Rough figures, taken from calculations and perturbed at random

monoclinic HfO2, calcium-on-hafnium substitution paired with a silicon-on-hafnium substitution | approximate HSE06 hybrid DFT (remark: the host may rearrange around Ca_Hf–Si_Hf(+1); a lower state of Ca_Hf–Si_Hf(+1) may be missing; the host may rearrange around Ca_Hf–Si_Hf(0)) | (+/0) charge transition level above the VBM: 0.5 eV